Estimates for ideal, clean interfaces

Compound; Functional; Remark; Work of separation W_sep [J m⁻²]
LuPd(110) (Pm3̄m) on a Hf₅Ge₃(101̄0) (P6₃/mcm) substrate; ML-predicted r2SCAN+rVV10; -; 3.03
P-6m2 WC(10-10) on P-3m1 La2O2S(01-11); ML-predicted r2SCAN+rVV10; this method failed a lab check: work of separation; 1.16
TiN(001) on TaN-ended TaN(10−11) (tungsten carbide structure); ML-predicted r2SCAN+rVV10; this method has passed no lab check, and failed one on pairs that react; 2.17
Fm-3m Ir(110) on Pnma SrH2(001); ML-predicted r2SCAN+rVV10; this method failed a lab check: work of separation; 2.55
Zr₅Ge₃(101̄0) (P6₃/mcm) on an Al(111) (Fm3̄m) substrate; ML-predicted r2SCAN+rVV10; -; 3.17
P4/mbm V3B2(100) on Fm-3m Pb(111); ML-predicted r2SCAN+rVV10; -; 2.49
Im-3m W(110) on P212121 As2O5(110); ML-predicted r2SCAN+rVV10; this method failed a lab check: work of separation; 3.18
ZrNi₃(101̄0) (P6₃/mmc) on a Ge₂ON₂(100) (Cmc2₁) substrate; ML-predicted r2SCAN+rVV10; this method failed a lab check: work of separation; 3.25
NdSb(100) (Fm3̄m) on a CuTe(001) (Pmmn) substrate; ML-predicted r2SCAN+rVV10; -; 0.59
P4mm BaTiO3(100) on P41212 SiO2(100); ML-predicted r2SCAN+rVV10; -; 2.79
Hf₃AlN(001) (Cmcm) on a Pd₅B₂(100) (C2/c) substrate; ML-predicted r2SCAN+rVV10; -; 3.88
Ti₅Si₄(101) (P4₁2₁2) on an AlB₂(101̄2) (P6/mmm) substrate; ML-predicted r2SCAN+rVV10; -; 3.42
Fm-3m Rh(100) on P4/mbm Mo3B2(100); ML-predicted r2SCAN+rVV10; -; 5.41
PdSb₂(110) (Pa3̄) on a NdCd(110) (Pm3̄m) substrate; ML-predicted r2SCAN+rVV10; -; 2.29
CaSe(100) (Fm3̄m) on a CaZn₂P₂(0001) (P3̄m1) substrate; ML-predicted r2SCAN+rVV10; -; 0.57
Pnma BaCu2S2(100) on Fdd2 Au2O3(010); ML-predicted r2SCAN+rVV10; -; 2.61
Rh₂P(110) (Fm3̄m) on a Re(0001) (P6₃/mmc) substrate; ML-predicted r2SCAN+rVV10; -; 4.18
VB(010) (Cmcm) on a TmMg(110) (Pm3̄m) substrate; ML-predicted r2SCAN+rVV10; -; 3.52
Cu₂ZnSnS₄(001) (I4̄) on a BaWO₄(112) (I4₁/a) substrate; ML-predicted r2SCAN+rVV10; -; 0.75
P-4m2 Si3Ge(112) [diamond structure (110)] on F-43m ZrCoBi(110); ML-predicted r2SCAN+rVV10; -; 2.36
Fe₃Al(100) (Fm3̄m) on a Ba₂ZnO₃(001) (C2/c) substrate; ML-predicted r2SCAN+rVV10; this method failed a lab check: work of separation; 1.18
Rh(001) on Pd2Si(0001) (Fe2P structure); ML-predicted r2SCAN+rVV10; this method has passed no lab check, and failed one on pairs that react; 3.73
MoS₂(0001) (P6₃/mmc) on a Ca₃VN₃(100) (Cmcm) substrate; ML-predicted r2SCAN+rVV10; -; 0.77
I4/mmm WSi2(110) on R-3m AgInO2(01-12); ML-predicted r2SCAN+rVV10; this method failed a lab check: work of separation; 1.81